# Output of a DFT surrogate

We ran ML-r2SCAN+rVV10 on a-P69Si17Cu14 (2.124 g/cc) (remark: a learned potential made the glass) and found that its E_form is 0.1 eV atom⁻¹. We ran ML-r2SCAN on BeB2O4 (space group P2_1/c) and found that its predicted energy band gap is 7.7 eV. We ran ML-GW (G0W0@HSE06) on CuWO4 (space group Cmmm) and found that its predicted energy band gap is 2.4 eV. When Sr3Ca2Ti2N6 (space group C2/c) is calculated with ML-r2SCAN, the G is 41 GPa. When Bi on S's site in HfS3 (space group Cmcm) (in the growth that favours it most) is calculated with ML-r2SCAN+rVV10 with HSE06 band edges (remark: further charges may be stable), the E_form (EF at midgap) is 2.1 eV. We ran an ML model of a dielectric-dependent hybrid+SOC on β-ScIn0.25Ga0.75O3/β-Al1.25Ga0.75O3 on β-AlIn0.25Ga0.75O3(−201) (remark: this method failed a lab check) and found that its CBO (β-Al1.25Ga0.75O3 − β-ScIn0.25Ga0.75O3) is 0.3 eV. We ran ML-r2SCAN on a La28SmTa8N37(0001) slab (space group P-3) and found that its HCOO adsorption energy using the regularized-restored SCAN (r²SCAN) functional is -3.6 eV. When Au6Hg5 (space group P6_3/mcm) is calculated with ML-r2SCAN, the formation energy is 0.0 eV atom⁻¹. We ran ML-r2SCAN on CrY2IrO6 (space group Cc) and found that its formation energy is -2.7 eV atom⁻¹. When a MgZrF6(100) slab (space group P2_1/c) (from the bulk band edges) is calculated with ML-HSE06, the E_vac − E_VBM is 11.9 eV. When RbK2AlP2 (space group Ibam) is calculated with ML-HSE06, the predicted energy band gap is 1.9 eV. We ran ML-r2SCAN on Fe3Cu (space group Fm-3m) and found that its orientation-averaged linear expansion coefficient α(300 K) is 13 ×10⁻⁶ K⁻¹. We ran an ML model of the study of adsorption in HSE06 (starting from r2SCAN's structures) on the (11-23) surface of HfCu4Be (space group R3m) and found that its ΔE_H* (HSE06) is -0.8 eV. We ran ML-DD-RSH-CAM on Mg-site Li (Li_{Mg}) in RbMgF3 (space group P6_3/mmc) (remark: further charges may be stable) and found that its E(0/-1) - E_VBM is 4.1 eV. We ran ML-HSE06 on a MgBe7Te8(001) slab (space group Cmm2) (from the bulk band edges) and found that its E_vac − E_VBM is 5.6 eV. When the orthorhombic LaYO3(001)/high-temperature BaGeO3(001) heterojunction is calculated with ML-r2SCAN+rVV10 with HSE06 band edges, the VBO (LaYO3 − BaGeO3) is 1.5 eV. We ran ML-r2SCAN on crystalline Ti3AlN4 on amorphous Al2O3 (remark: a learned potential made the glass) and found that its work per unit area to separate the interface without relaxation is 1.4 J/m². When Li4GaIrB6 (space group C2) is calculated with ML-r2SCAN, the CBM effective mass is 0.5 mₑ. When AlAsS (space group P213) is calculated with ML-HSE06 with spin-orbit coupling, the predicted energy band gap is 1.6 eV. When Ga and Bi on each other's sites in CaBiGaO5 (space group C2/c) (charge: 0) is calculated with ML-r2SCAN, the swap energy ΔE_swap for two nearby atoms is 1.4 eV. When the a-SiO2/crystalline WN interface is calculated with ML-r2SCAN (remark: a learned potential made the glass), the work per unit area to separate the interface without relaxation is 1.1 J/m². When W-site Sb (Sb_{W}) in W3Te2Se4 (space group P-6m2) is calculated with ML-r2SCAN+rVV10 with HSE06 band edges (remark: further charges may be stable), the E(0/-1) - E_VBM is 0.6 eV. We ran ML-r2SCAN with hybrid band edges on amorphous Si0.8Sc0.2O0.76N0.76 on GaN (remark: a learned potential made the glass; this method failed a lab check) and found that its conduction band offset (Si0.8Sc0.2O0.76N0.76 relative to GaN) is 2.5 eV. We ran ML-r2SCAN on Mg3Fe3Ge5Mo4 (space group Pmm2) and found that its predicted energy band gap is 0.0 eV. When Ta-site W (W_{Ta}) in Ba2LaTaO6 (space group P2_1/c) is calculated with ML-r2SCAN with HSE06 band edges (remark: further charges may be stable), the E(+1/0) - E_VBM is 3.9 eV. When Ba4Mn3ZrO12 (space group R-3m) is calculated with ML-r2SCAN+U, the G is 70 GPa. When the Ga–As exchange defect in GaAsO4 (space group C2/m) (charge: 0) is calculated with ML-r2SCAN, the swap energy ΔE_swap for two nearby atoms is 1.6 eV. We ran ML-r2SCAN on CuZr4Se4S4 (space group F-43m) and found that its predicted energy band gap is 0.0 eV. When LaGa2 on top of AlGaSb2(001) is calculated with ML-r2SCAN, the interface energy E_int is 0.2 J/m². We ran ML-HSE06+SOC on the AlSb/GaP0.0625As0.9375 interface, coherently strained to (001)-oriented GaSb (remark: this method failed a lab check) and found that its CBO (GaAs0.9375P0.0625 − AlSb) is -1.2 eV. When Sr5Y2BAsS8 (space group Immm) is calculated with ML-r2SCAN+rVV10, the G is 34 GPa. When a Sc6NiRu(114) slab (space group I4/mmm) is calculated with ML-r2SCAN, the WF is 3.5 eV.